Within ML-r²SCAN with HSE06's shift, SiSnInOxNy glass (Si:Sn:In = 45:30:25, O:N = 65:35) (remark: a learned potential made the glass; this method failed a lab check) is found to have an estimated Tauc gap energy ET of 2.93 eV.

Within ML-r²SCAN+rVV10 with HSE06 band edges, a Bi antisite on the Sb site in BiSb3Te6 in R-3m (growth conditions most conducive to defect formation) (remark: further charges may be stable) is found to have a formation energy with the Fermi level at midgap of 0.01 eV.

Within ML-r²SCAN+D3, amorphous Ge18Si33S21Se28 (remark: a learned potential made the glass) is found to have a formation energy per atom of -0.25 eV atom⁻¹.

R-3m LiCoO2(10-14) on R-3m NaYS2(0001) was studied in ML-r²SCAN+rVV10 with HSE06 band edges, where its VBO (LiCoO2 − NaYS2) equals -1.08 eV.

Within ML-r²SCAN+rVV10, the (110) surface of HfB12 in Fm-3m is found to have a WF of 4.38 eV.

Within ML-DD-RSH-CAM, Ba on K's site in KNaTe in Pnma (remark: further charges may be stable) is found to have a (+1/0) donor level above the valence band of 3.66 eV.

Within ML-r²SCAN, V6GaFe8Rh in Imm2 is found to have a modulus of elasticity in shear of 86 GPa.

S-site C in BaRh2Ge4S6 in Pbca (growth conditions most conducive to defect formation) was studied in ML-r²SCAN with HSE06 band edges (remark: further charges may be stable), where its formation energy with the Fermi level at midgap equals 3.10 eV.

SnSe (010) [Cmcm] on top of cubic Si (110), fit 4 was studied in ML-r²SCAN+rVV10 (remark: this method failed a lab check), where its work of separation equals 1.05 J/m2.

Within ML-r²SCAN on a learned potential's paths, Na_i migration in NaBSe2 in I-42d (ion charge: 1, path: the easiest) is found to have a diffusion barrier of 0.01 eV.

Within ML-r²SCAN+rVV10 with HSE06 band edges, the fcc Pt (111)/fluorite CaF2 (111) interface (remark: this method failed a lab check) is found to have an n-type Schottky barrier height of 4.75 eV.

Within ML-r²SCAN+rVV10, cubic AuZn (111) on top of β-Zr2N2S (0001) (remark: this method failed a lab check) is found to have a work of separation of 1.23 J/m2.

Ba9La3Si12PbN in Cmcm was studied in ML-r²SCAN, where its modulus of elasticity in shear equals 28.3 GPa.

Within ML-r²SCAN+U, Ag2IrF6 in Pa-3 is found to have a formation energy from the elements of -1.55 eV atom⁻¹.

SrLa2Si3O10 in P-1 (T/K = 300) was studied in ML-r²SCAN, where its isotope-pure lattice thermal conductivity (LTC) equals 1.97 W m-1 K-1.

Within ML-r²SCAN with hybrid band edges, a ML MoTe2 channel with an Al2Be2O5 dielectric (remark: a learned potential made the glass; this method failed a lab check) is found to have a ΔEc (Al2Be2O5 minus MoTe2) of 2.33 eV.

Within ML-r²SCAN, Mg2HfS4 in P4_122 is found to have a conduction-band effective mass of 0.65 mₑ.

Zn4Be6Ge3Mo7N20 in Pc was studied in ML-HSE06 with spin-orbit coupling where it matters, where its conduction-band effective mass equals 0.87 mₑ.

Rb4PbU3O12 in Im-3m was studied in ML-r²SCAN, where its mh* equals 3.05 mₑ.

Within ML-r²SCAN, RbK5Be8O11 in R3c is found to have a mh* of 9.1 mₑ.

Within ML-r²SCAN+D4, Dy2SiBr2 in R-3m is found to have a K0 of 26.2 GPa.

Within ML-r²SCAN+rVV10 with HSE06 band edges, zircon-type HfSiO4 (100) on a cubic ZrO2 (111) substrate is found to have a VBO (HfSiO4 − ZrO2) of -0.78 eV.

Within ML-r²SCAN, PdGa5 in Cmme is found to have a modulus of elasticity in shear of 33.6 GPa.

a film of WTl on HfO2 was studied in ML-r²SCAN (remark: a learned potential made the glass; this method failed a lab check), where its effective workfunction Φ_eff equals 4.00 eV.